{"compound": "YInGaSO6", "space_group": "No. 164", "method": "ML-r2SCAN+U", "largest gap in the vibrational density of states (VDOS) [cm^-1]": 127}
{"compound": "EuMg7Zn5", "space_group": "No. 44", "method": "ML-r2SCAN", "interband imaginary permittivity ε″ at 3 eV": 8.5}
{"compound": "CoNiAl2", "space_group": "No. 63", "method": "ML-r2SCAN", "saturation magnetic polarisation Js [T]": 0.239}
{"compound": "RbK2H3", "space_group": "P-3m1", "method": "ML-r2SCAN+rVV10", "mh* (ab plane) [m_0]": 1.70}
{"compound": "Yb4AuSn", "space_group": "No. 11", "method": "ML-r2SCAN", "maximum plasma energy ħω_p [eV]": 1.69}
{"compound": "BaMnIrAs2", "space_group": "No. 119", "method": "ML-r2SCAN", "reflectance (λ = 550 nm) [%]": 39.1}
{"compound": "Ti2CuSn4Pt", "space_group": "No. 38", "method": "ML-r2SCAN", "interband imaginary permittivity ε″ at 5 eV": 10.2}
{"compound": "Y5Zr2TaAl6Sn", "space_group": "No. 51", "method": "ML-r2SCAN", "L* (CIELAB colour)": 76.8}
{"compound": "Li2GeTe3", "space_group": "No. 71", "method": "ML-r2SCAN+rVV10", "reflectance (λ = 633 nm) [%]": 37.9}
{"compound": "amorphous Si33.7Zr1.8O51.6N12.9", "method": "ML-r2SCAN+rVV10", "remark": "a learned potential made the glass", "average bond length d_avg [Å]": 1.675}
{"compound": "La2CoAlO6", "space_group": "No. 14", "method": "ML-r2SCAN+U", "Debye temperature ΘD based on the mean phonon frequency ⟨ω⟩ [K]": 686}
{"compound": "RaLi7Sn7Cl15F8", "space_group": "No. 5", "method": "ML-r2SCAN+rVV10", "cohesive energy with SOC [eV/atom]": 3.75}